Machine-learning estimates, not calculations

P42/mnm TiO2(101) on Fm-3m Na2S(111); estimated r2SCAN+rVV10; work per unit area to separate the interface into two free surfaces 0.44 J m⁻²
Pm-3m FeNi3(100) on I4/mmm In(110); estimated r2SCAN+rVV10; work per unit area to separate the interface into two free surfaces 2.64 J m⁻²
hexagonal La (0001) covered by Nb$_{4}$O$_{5}$ (201); estimated r2SCAN+rVV10; work per unit area to separate the interface into two free surfaces 2.18 J m⁻²
V$_{3}$S (100) covered by YbPd (110); estimated r2SCAN+rVV10; work per unit area to separate the interface into two free surfaces 2.22 J m⁻²
ZrTe (11$\bar{2}$0) covered by FePt (100); estimated r2SCAN+rVV10; work per unit area to separate the interface into two free surfaces 2.86 J m⁻²
Cs$_{2}$O (10$\bar{1}$4) covered by CuAl (001); estimated r2SCAN+rVV10 (remark: this method failed a lab check: work of separation); work per unit area to separate the interface into two free surfaces 0.94 J m⁻²
K$_{3}$As (0001) covered by Ti$_{2}$O (01$\bar{1}$1); estimated r2SCAN+rVV10 (remark: this method failed a lab check: work of separation); work per unit area to separate the interface into two free surfaces 0.78 J m⁻²
ZnGa$_{2}$S$_{4}$ (100) covered by GeAsSe (001); estimated r2SCAN+rVV10; work per unit area to separate the interface into two free surfaces 0.23 J m⁻²
P63mc BeO(0001)B on P-4m2 InGaSb2(100) [zincblende (110)]; estimated r2SCAN+rVV10; work per unit area to separate the interface into two free surfaces 0.49 J m⁻²
Yb (110) covered by Ni$_{3}$Sn$_{4}$ (001); estimated r2SCAN+rVV10; work per unit area to separate the interface into two free surfaces 2.04 J m⁻²
P63/mcm Hf5Ge3(0001) on P63/mmc Ti2AlN(0001); estimated r2SCAN+rVV10; work per unit area to separate the interface into two free surfaces 4.13 J m⁻²
AgTcO$_{4}$ (112) covered by ScPt (110); estimated r2SCAN+rVV10 (remark: this method failed a lab check: work of separation); work per unit area to separate the interface into two free surfaces 2.88 J m⁻²